| Formula | Functional | Interfacial distance [Å] |
|---|---|---|
| interface between Pt(111) and YAlO₃(010) | ML-r²SCAN+rVV10 | 1.9 |
| interface between Pt(001) and PtSi(111) | ML-r²SCAN+rVV10 | 1.5 |
| Ni(001) on VSi2(11−21) (C40 structure) | ML-r²SCAN+rVV10 | 1.6 |
| interface between Ga(010) and LiYF₄(112) | ML-r²SCAN+rVV10 | 2.0 |
| interface between Rh(001) and Li₃PO₄(110) | ML-r²SCAN+rVV10 | 2.2 |
| interface between Hf(0001) and MoSi₂(101) | ML-r²SCAN+rVV10 | 1.9 |
| interface between Ca(111) and MoO₃(100) | ML-r²SCAN+rVV10 | 0.9 |
| interface between Bi(0001) and Sr-terminated SrHfO₃(010) | ML-r²SCAN+rVV10 | 3.1 |
| interface between CuPd(110) and LiF(110) | ML-r²SCAN+rVV10 | 2.4 |
| interface between Sn(100) and CdF₂(111) | ML-r²SCAN+rVV10 | 2.6 |
| interface between TiAl(101) and Mo₂C(111) | ML-r²SCAN+rVV10 | 1.5 |
| interface between Ag(001) and BaO(001) | ML-r²SCAN+rVV10 | 2.8 |
| interface between NiAl(110) and TiO2-terminated BaTiO₃(001) | ML-r²SCAN+rVV10 | 2.0 |
| Ta(110) on BaO-ended BaTiO3(001) (cubic perovskite structure) | ML-r²SCAN+rVV10 | 2.4 |
| interface between Na(110) and NaCl(001) | ML-r²SCAN+rVV10 | 3.2 |
| Ag(001) on NbC(110) (rock salt structure) | ML-r²SCAN+rVV10 | 2.2 |